Estimates, from a fitted model

Columns: ML-estimated bandgap [electronvolts]; ML-estimated melting temperature [K]; ML-estimated total thermal conductivity [W m⁻¹ K⁻¹]; ML-estimated hardness [GPa]
InGdBa2S5 2.9 1600 0.99 2.58
IrRb2I6 1.5 790 0.62 0.79
Sr0.92Ca0.08Cl2 7.4 1100 1.55 0.57
LaSb3Te6 0.38 1100 0.85 0.76
RbMnS4 2.0 880 1.45 1.55
K4Rh2.13Ir0.87Se15 1.2 960 1.23 1.50
BaTm2O6 4.4 1900 2.22 5.7
Hg3Cs2S3O 2.5 900 0.423 1.07
Ba4Si3S9Cl2 3.8 1300 0.89 2.00
Sr2SiAg10Sb6 0.35 1100 2.79 1.66
YbKSiTe4 (space group P2_1) 1.0 1000 0.71 1.72
In2Sr3O6 3.2 1800 2.82 5.6
AlBr18C3Cs2Na 3.9 410 0.446 0.71
Ca2Sb2Se5 1.2 1100 1.00 1.10
MnPS1.31Se1.69 2.5 1100 6.2 2.04
Sr2MgNd2O6 5.2 2100 2.08 7.9